## BaS(100)/Y2Ti2O7(100) stack
ML-r2SCAN+rVV10 results
remark: this method failed a lab check
W_sep: 0.78 J m-2

## Bi4O7(010)/CuInTe2(001) stack
ML-r2SCAN+rVV10 results
remark: this method failed a lab check
W_sep: 0.65 J m-2

## MgB4(001)/TiO2(110) [P42/mnm] stack
ML-r2SCAN+rVV10 results
remark: this method failed a lab check
W_sep: 1.75 J m-2

## KErTe2(10-14)/RbLaS2(0001) stack
ML-r2SCAN+rVV10 results
remark: this method failed a lab check
W_sep: 0.19 J m-2

## R-3m B6P(10-11) on Fm-3m CdF2(110)
ML-r2SCAN+rVV10 results
remark: this method failed a lab check
W_sep: 1.85 J m-2

## Ti5Si3(10-10)/Bi4Ge3O12(100) stack
ML-r2SCAN+rVV10 results
remark: this method failed a lab check
W_sep: 4.06 J m-2

## Mg3P2(110)/CaGeN2(001) stack
ML-r2SCAN+rVV10 results
remark: this method failed a lab check
W_sep: 1.88 J m-2

## MgWO4(11-1)/TiN(100) stack
ML-r2SCAN+rVV10 results
remark: this method failed a lab check
W_sep: 1.30 J m-2

## RuO2(100)/WSe2(0001) stack
ML-r2SCAN+rVV10 results
remark: this method failed a lab check
W_sep: 0.37 J m-2

## F-43m VFeSb(110) on R-3m CdCN2(11-20)
ML-r2SCAN+rVV10 results
remark: this method failed a lab check
W_sep: 1.66 J m-2

## Zr9S2(001)/KNdS2(10-14) stack
ML-r2SCAN+rVV10 results
remark: this method failed a lab check
W_sep: 1.45 J m-2

## I4/mmm Sr2ZnN2(001) on Pna21 ZnCl2(010)
ML-r2SCAN+rVV10 results
remark: this method failed a lab check
W_sep: 0.99 J m-2